Predictions of a model fitted to DFT for materials that may not exist (not simulated directly):

Within ML-r²SCAN, a DySi3O(02-21) slab [R-3m, rhombohedral] (remark: 4f levels left out) is found to have an ionization energy of 4.35 eV. a FeInV2O8(010) slab [Pnnm, orthorhombic] was studied in ML-r2SCAN+U+rVV10, where its ionization energy equals 8.28 eV. The (100) surface of Al32AsN31 [P-43m] was studied in ML-r²SCAN, where its ionization energy equals 4.63 eV. Within ML-r²SCAN, the (010) surface of AgScSiO4 [Pnma] is found to have an ionization energy of 5.96 eV. a NaCaP(011) slab [Pnma, orthorhombic] was studied in ML-r²SCAN, where its ionization energy equals 3.13 eV. an Ag2GeTe2S(100) slab [Cmc21, orthorhombic] was studied in ML-r²SCAN, where its ionization energy equals 5.14 eV. Within ML-r2SCAN+rVV10, a CsLaMo2O8(010) slab [C2/m, monoclinic] is found to have an ionization energy of 6.09 eV. The (001) surface of CsSc3O5 [Cmcm] was studied in ML-r²SCAN, where its ionization energy equals 3.37 eV. Within ML-r²SCAN, a RaSn2Te5(001) slab [Cmce, orthorhombic] is found to have an ionization energy of 4.92 eV. Within ML-r²SCAN, a LuSF(01-12) slab [R-3m, rhombohedral] is found to have an ionization energy of 6.43 eV. a CuPt2S3(0001) slab [P-3m1, trigonal] was studied in ML-r2SCAN+rVV10, where its ionization energy equals 5.32 eV. Within ML-r2SCAN+rVV10, the (110) surface of Mg2OsH4 [Cmcm] is found to have an ionization energy of 3.44 eV. Within ML-r2SCAN+rVV10, a Cs3Fe2S4(210) slab [Pnma, orthorhombic] is found to have an ionization energy of 3.14 eV. a TlCu2VSe4(010) slab [Ama2, orthorhombic] was studied in ML-r²SCAN, where its ionization energy equals 4.92 eV. Within ML-r2SCAN+rVV10, the (0001) surface of ErHCl2 [P63/mmc] (remark: 4f levels left out) is found to have an ionization energy of 7.52 eV. Within ML-r²SCAN, a MnSc2Se4(110) slab [C2/m, monoclinic] is found to have an ionization energy of 5.58 eV.